Estimates, from a fitted model

For each compound: ML-estimated Young modulus [GPa]; ML-estimated formation enthalpy [eV atom⁻¹]; ML-estimated modulus of rigidity [GPa]; ML-estimated bulk modulus [GPa]
MnCr3N 264 -0.33 105 170
Sc7Nb3C7N3 345 -1.2 142 200
Rb2Te5 23.6 -0.56 9.2 15
Pd6Cu7 133 -0.12 47.0 160
Cu2Ga0.02Ge0.98Se3 58 -0.30 22.8 51
B0.99Pt0.01 423 -0.06 183 220
Cr3P0.1Sn0.9 173 -0.02 70 120
Yb0.96Mn0.04Al3 139 -0.33 59 79
Y3NO 183 -2.1 74 120
LuZn12 139 -0.20 53 90
Ti0.87V0.13C 465 -0.9 194 250
HfP 208 -1.4 82 160
AlMn3Ge 162 -0.24 63 110
Er2C2O7 138 -2.8 54 120
Ti7Fe6 241 -0.22 94 180
LaErSe3 76 -2.2 30.2 68
Pb0.99Sn0.01Se0.94Te0.06 66 -0.49 25.9 51
Nb2GaSi3 293 -0.54 120 170
Rb8Nb6O19 46.1 -2.6 17.8 42
Gd2Fe2S5 90 -1.5 34.9 80
HfNbTaTiDyC5 397 -0.8 167 230
CrN0.194Zr0.776 175 -0.36 67 160
FeH2 178 0.00 71 120
Ti2.96Zr0.04SiC2 339 -0.9 142 190
MgInCu4Si 136 -0.16 52 100
HfCoSi 267 -0.9 104 180
WS3 50 -0.53 20.2 28
Nb2GaPt 224 -0.54 82 220
SrPt3 158 -0.58 60 150
Sr2Zr 25.1 0.09 10.1 20
Dy2Si5O13 138 -3.4 54 110
Sr2HfCoN2 (P4_2/mnm) 120 -1.0 46.8 90